Surrogate-model predictions

silicon, Be_Si substitutional defect with the Pt_Si substitutional defect as its nearest neighbour by surrogate HSE06 (remark: shallow levels aren't counted) => ε(-1/-2) above the valence band maximum 1.06 eV
bulk 2H-MoS2, single Fe interstitial paired with one Ti atom in place of a host Mo atom at nearest-neighbour distance by estimated HSE06 (remark: shallow levels aren't counted) => transition level above valence band (0/-1) 1.12 eV
w-AlN, nearest-neighbour configuration of a single Ni interstitial and Zn at a site normally held by Al by ML-HSE06 (remark: shallow levels aren't counted) => E(+1/0) − E_VBM 1.84 eV
Hf0.5Zr0.5O2 in hafnia's polar orthorhombic form, with Hf and Zr in alternate (001) planes, Al_Zr-Te_O pair by ML-predicted HSE06 (remark: shallow levels aren't counted) => thermodynamic +3/+1 level above the valence band 1.77 eV
β-Ga2O3, N at a site normally held by O next to a single W atom replacing Ga by ML-predicted HSE06 (remark: shallow levels aren't counted) => transition level above valence band (+2/+1) 2.62 eV
wurtzite GaN, interstitial Cu as a nearest neighbour of substitutional Ti on the Ga site by estimated HSE06 (remark: shallow levels aren't counted) => +3/+2 level relative to the VBM 0 eV
ZB InP, Te replacing a P atom next to an extra, interstitial Mn atom by ML-HSE06 (remark: shallow levels aren't counted) => ε(+3/+2) − E_V 0.06 eV
β-Si3N4 [P63/m], complex of Sr substituting for Si and a K_i interstitial by ML-predicted HSE06 (remark: shallow levels aren't counted) => ε(+1/0) above the valence band maximum 1.12 eV